Surrogate-model predictions

ML-HSE predicts that the C–Ni complex (C$_{\mathrm{i}}$–Ni$_{\mathrm{i}}$) in 4H-silicon carbide (remark: shallow levels aren't counted) has a double acceptor level (2−/−) below E$_{c}$ of 0.42 eV. estimated HSE gives the Re–vacancy complex (Re$_{\mathrm{Hf}}$–V$_{\mathrm{Hf}}$) in baddeleyite-type hafnium oxide (remark: shallow levels aren't counted) a triple acceptor level (3−/2−) above E$_{v}$ of 3.66 eV. ML-HSE gives interstitial Ga next to interstitial Li in wurtzite GaN (P63mc) (remark: shallow levels aren't counted) a transition level (0/2+) above E$_{v}$ of 2.95 eV. ML-HSE gives Sc on Si's site next to interstitial Cl in diamond cubic Si (Fd-3m) (remark: shallow levels aren't counted) a double donor level (+/2+) above E$_{v}$ of 0.05 eV. estimated HSE gives the B–C complex (B$_{\mathrm{Si}}$–C$_{\mathrm{Si}}$) in β-silicon nitride a pair binding energy for neutral pair from neutral constituents (positive if bound) of 0.92 eV. surrogate HSE predicts that the Ga–Sn complex (Ga$_{\mathrm{Al}}$–Sn$_{\mathrm{Al}}$) in θ-alumina (remark: shallow levels aren't counted) has a transition level (−/+) above E$_{v}$ of 5.09 eV. ML-HSE gives Nb on Ga's site next to interstitial H in β-Ga2O3 (C2/m) a pair binding energy for Nb$_{\mathrm{Ga}}^{+}$ + H$_{\mathrm{i}}^{+}$ ⇌ (Nb$_{\mathrm{Ga}}$-H$_{\mathrm{i}}$)$^{2+}$ (positive if bound) of -0.36 eV.